Surrogate-model predictions

Task: estimate the ML-r2SCAN result for Ba on interstitial sites, q = +2 in Sc2O3 (bixbyite).
Answer: activation energy for migration 2.1 eV